Estimates, from a fitted model

For each compound: ML-estimated volume per atom [Å³/atom]; ML-estimated Debye temperature [kelvin]
Li1.7MgAgO0.3 is 16.55 288
Au10Zn2Tb4S13 is 21.4 186
CdAs2HI13 is 39.7 105
AgH6BrC6O4 is 11.30 239
BaCsVS4 is 29.9 176
CuTm2O4 is 12.00 373
RbK2(OH)3 is 14.51 267
CdSr2SeO6 (space group P-1) is 13.49 370
SmCoO is 14.86 335
Na5BiO4 is 15.50 334
Na3YSc2Se6 is 23.6 277
CsEr2Te5P3 is 31.4 166
LiCu2ZnB3O8 is 9.78 510
Mn0.85Mg0.15Te is 27.2 185
Cu3As7BrO13 is 15.49 250
CsPH6C2Se2 is 17.01 168
Ir0.9Au0.1Si (space group Pnma) is 14.15 318
TlGeCl3 is 29.6 132
Sr6SnO8 is 16.49 412
Zn0.46Pt0.54Ga2O4 is 10.75 463
Y6Ga2PdO8 is 14.98 431
GaSeCl7 is 28.8 154
ordered Ba0.75Sr0.25O is 20.1 307
Ti2Ni3 is 12.93 335